cubic Ba2Sr2Ga6SeO12 in No. 217
functional: ML-r2SCAN with spin–orbit coupling
r2SCAN+SOC band gap: 2.75 eV

orthorhombic Os2GaAl3 in No. 38
functional: ML-r2SCAN with spin–orbit coupling
r2SCAN+SOC band gap: 0.50 eV

RbNa2AcSb2 in P-3m1
functional: ML-r2SCAN with spin–orbit coupling
r2SCAN+SOC band gap: 1.04 eV

Fr2HgCl4 in Pnma
functional: ML-r2SCAN with spin–orbit coupling
r2SCAN+SOC band gap: 3.31 eV

SrBiCuTeS2 in P21/m
functional: ML-r2SCAN with spin–orbit coupling
r2SCAN+SOC band gap: 0.33 eV

Bi2AlSe2FCl4 in P-1
functional: ML-r2SCAN with spin–orbit coupling
r2SCAN+SOC band gap: 0.87 eV

orthorhombic Si4H11NO4 in No. 29
functional: ML-r2SCAN with spin–orbit coupling
r2SCAN+SOC band gap: 6.13 eV

tetragonal BaGa2Se4 in No. 125
functional: ML-r2SCAN with spin–orbit coupling
r2SCAN+SOC band gap: 2.10 eV

hexagonal CaCdPoO in No. 186
functional: ML-r2SCAN with spin–orbit coupling
r2SCAN+SOC band gap: 0.25 eV

monoclinic BaSnBr4 in No. 12
functional: ML-r2SCAN with spin–orbit coupling
r2SCAN+SOC band gap: 2.74 eV

monoclinic Li4SnPbW9O21 in No. 5
functional: ML-r2SCAN with spin–orbit coupling
r2SCAN+SOC band gap: 1.24 eV

tetragonal Cs2TiIBr5 in No. 107
functional: ML-r2SCAN with spin–orbit coupling
r2SCAN+SOC band gap: 1.22 eV

monoclinic Sr6La2Al4O15 in No. 14
functional: ML-r2SCAN with spin–orbit coupling
r2SCAN+SOC band gap: 4.87 eV

KTlBeF6 in P21/m
functional: ML-r2SCAN with spin–orbit coupling
r2SCAN+SOC band gap: 3.87 eV

tetragonal Li3CuSe2 in No. 88
functional: ML-r2SCAN with spin–orbit coupling
r2SCAN+SOC band gap: 2.69 eV

monoclinic Sr2Ge3O8 in No. 14
functional: ML-r2SCAN with spin–orbit coupling
r2SCAN+SOC band gap: 3.89 eV

ZnInGaSe4 in Imma
functional: ML-r2SCAN with spin–orbit coupling
r2SCAN+SOC band gap: 0.48 eV

triclinic Po10H14MgPb4O8 in No. 2
functional: ML-r2SCAN with spin–orbit coupling
r2SCAN+SOC band gap: 0.69 eV

monoclinic Na2Sr2UO6 in No. 12
functional: ML-r2SCAN with spin–orbit coupling
r2SCAN+SOC band gap: 2.17 eV

monoclinic Lu(OH)2Cl in No. 11
functional: ML-r2SCAN with spin–orbit coupling
r2SCAN+SOC band gap: 5.25 eV

triclinic BaRa2Zn6As4P2 in No. 1
functional: ML-r2SCAN with spin–orbit coupling
r2SCAN+SOC band gap: 0.42 eV

monoclinic C8H10N4OS2 in No. 4
functional: ML-r2SCAN with spin–orbit coupling
r2SCAN+SOC band gap: 2.69 eV

orthorhombic rubidium cadmium chloride in No. 62
functional: ML-r2SCAN with spin–orbit coupling
r2SCAN+SOC band gap: 4.28 eV

monoclinic CsTlSiTe3 in No. 12
functional: ML-r2SCAN with spin–orbit coupling
r2SCAN+SOC band gap: 1.27 eV

hexagonal LiSnP in No. 186
functional: ML-r2SCAN with spin–orbit coupling
r2SCAN+SOC band gap: 0.77 eV

Ag2MgZrTe4 in I-42m
functional: ML-r2SCAN with spin–orbit coupling
r2SCAN+SOC band gap: 1.26 eV

monoclinic AgCdGaTe3 in No. 8
functional: ML-r2SCAN with spin–orbit coupling
r2SCAN+SOC band gap: 0.22 eV

monoclinic Mn4HgI6Cl4 in No. 7
functional: ML-r2SCAN with spin–orbit coupling
r2SCAN+SOC band gap: 1.47 eV

monoclinic C10H28FN5O11V in No. 5
functional: ML-r2SCAN with spin–orbit coupling
r2SCAN+SOC band gap: 2.40 eV

tetragonal Sr2CdV2O8 in No. 140
functional: ML-r2SCAN with spin–orbit coupling
r2SCAN+SOC band gap: 3.65 eV

rhombohedral H3CeAc3S8 in No. 166
functional: ML-r2SCAN with spin–orbit coupling
r2SCAN+SOC band gap: 1.11 eV

RbHfTlSnSe4 in R-3
functional: ML-r2SCAN with spin–orbit coupling
r2SCAN+SOC band gap: 1.15 eV